Surrogate-model predictions

| compound | system | theory | result |
|---|---|---|---|
| crystalline InGaZnO4, with Ga and Zn ordered in rows | complex of the Ta-on-Ga substitution and Ti occupying one In site at nearest-neighbour separation | estimated HSE06 | binding energy (positive if they attract) (between neutral defects) -0.37 eV |
| wurtzite GaN | substitutional F on the N site and a vacant N site on neighbouring sites | ML-HSE06 | complex binding energy, F_N(+2) + v_N(+1) → F_N–v_N(+3) -0.69 eV |